Learned estimates of DFT results for materials that may not exist

ML-r²SCAN+rVV10 with HSE06 band edges run on film of LaZn5(10-10) on Ba2ZnBi2(010) (remark: this method failed a lab check) finished: n-type SBH = 0.2 eV
ML-r2SCAN run on cubic Ti4Mn2O (titanium manganese oxide) (Fd-3m, #227) finished: mean linear CTE at room temperature = 9 ppm/K
ML-r2SCAN run on Co6AgAl (R-3m), (10-14) surface finished: WF = 4.4 eV
ML-r2SCAN run on BaSeO4 (P21/c), at 300 K finished: κL (isotopically pure) = 1.2 W m-1 K-1
ML-r²SCAN with HSE06 band edges run on AlGaSb2(001)–VPd2 interface (remark: this method failed a lab check) finished: n-type SBH = 0.5 eV
ML-HSE06 + SOC run on CdS0.1875Se0.8125/In0.875Al0.125Sb on CdTe(001) (remark: this method failed a lab check) finished: CBO (second layer relative to the first layer) = 0.4 eV
ML-r2SCAN run on Pd5ZnAl2 (I4/mmm), (103) surface finished: ΔE_ads(H2O) at the r²SCAN level = -0.6 eV
ML-HSE06 run on SrV2O6 (C2/m), (010) surface, from the bulk band edges finished: ionization potential = 7.9 eV
ML-r²SCAN+rVV10 run on amorphous Ge38Hf37Ti18Zr7 oxide (remark: a learned potential made the glass) finished: density (d) = 6.1 g/cm³
ML-r2SCAN run on hexagonal V (P6/mmm, #191), (10-10)-oriented surface finished: WF = 4.1 eV
ML-r²SCAN+rVV10 run on Re2TeSeS2 (P-1) finished: formation energy = -0.5 eV per atom
ML-r²SCAN+rVV10 with HSE06 band edges run on R-3 MgPSe3(0001) on Immm Sr2PdO3(001) finished: VBO (film relative to the substrate) = -1.6 eV
ML-r2SCAN run on monoclinic Y7Ge3 (yttrium germanide) (P21/m, #11) finished: formation energy = -0.7 eV per atom
ML-r2SCAN run on TmSnSi (Cmcm) finished: formation energy = -0.6 eV per atom
ML-r2SCAN run on amorphous Mg50Sr42Ba8 oxide (remark: a learned potential made the glass) finished: zero-frequency dielectric constant = 13
ML-r²SCAN+rVV10 run on rhombohedral KGdS2 (potassium gadolinium sulfide) (R-3m, #166) (remark: without LO-TO splitting) finished: ω_max(Γ) = 268 cm-1
ML-DD-RSH-CAM run on monoclinic GeS2 (P21/c, #14), point defect Se_{Ge} (remark: further charges may be stable) finished: donor level (1+/0) above Ev = 1.6 eV
ML-r²SCAN+rVV10 with HSE06 band edges run on 1L-GaTe contacted by TiN(100) (remark: this method failed a lab check) finished: n-type SBH = 0.2 eV
ML-r²SCAN+rVV10 run on P21/m V2O5(001) on P63/mmc InGaO3(11-20) (remark: this method failed a lab check) finished: W_sep = 0.4 J/m2
ML-r2SCAN run on monoclinic AcVZn2GeO8 (C2/m, #12) finished: elastic shear modulus = 39 GPa
ML-r2SCAN run on monoclinic CoFe4H (cobalt iron hydride) (P2/m, #10) finished: elastic shear modulus = 83 GPa
ML-r2SCAN run on monoclinic intermetallic ScPd8Cu2 (C2/m, #12), (100)-oriented surface finished: WF = 4.7 eV
ML-HSE06 + SOC run on interface of Ga0.4375Al0.5625As with Ga0.1875Al0.8125As on AlAs0.75P0.25(110) (remark: this method failed a lab check) finished: VBO (first layer relative to the second layer) = 0.2 eV
ML-r²SCAN with HSE06 band edges run on Er5Si3 on Si(001), with segregated Sr (remark: this method failed a lab check; 4f levels left out) finished: n-type SBH = 0.2 eV
ML-r2SCAN run on tetragonal Ba4La3Ga6P3Rh5 (I4mm, #107) finished: bulk elastic modulus = 53 GPa
ML-r2SCAN run on stack with a mixed oxide of aluminum (50%) and vanadium (50%) between amorphous SiO2 and amorphous HfO2 (remark: a learned potential made the glass; this method failed a lab check; the HfO2 is largely crystalline) finished: ΔVt = 0.03 V
ML-r²SCAN with HSE06 band edges run on Cd(NO3)(OH)·H2O (Pbca), Cd on N's site, in the growth that favours it most (remark: further charges may be stable) finished: formation energy (EF = Eg/2) = 3.7 eV
ML-r2SCAN run on monoclinic CoInTiSe3 (cobalt indium titanium selenide) (P21/m, #11) finished: elastic shear modulus = 16 GPa
ML-r²SCAN+U run on triclinic NiVTcO7 (nickel vanadium technetium oxide) (P1, #1) finished: conduction-band effective mass = 10 m₀
ML-r2SCAN run on GaTi deposited on a-HfSiO4, with 2 interfacial O atoms per nm² (remark: a learned potential made the glass) finished: work of separation W_sep without relaxation = 1.7 J/m2
ML-r²SCAN+rVV10 run on LiAlGe(110) on an AlTaO4(001) substrate, coincidence cell 3 (remark: this method failed a lab check) finished: W_sep = 1.0 J/m2
ML-r²SCAN with HSE06's shift run on non-crystalline Si0.51Al0.28Y0.21O1.05N0.47 (remark: a learned potential made the glass; this method failed a lab check) finished: estimated Eg (Tauc) = 5.0 eV